Properties predicted by machine learning for possibly hypothetical materials (not first-principles results).

calcium rhodium arsenide CaRh₄As₁₂ (space group #204) / ML-DFT-r2SCAN / vl 5.39 km/s
La₂YAlTi intermetallic (space group #123) / ML-r²SCAN+rVV10 / vl 4.01 km/s
Y₂Rh₂Sn intermetallic (space group #15) / ML-DFT-r2SCAN / vl 4.41 km/s
Cu₇Al intermetallic (space group #225) / ML-DFT-r2SCAN / vl 5.24 km/s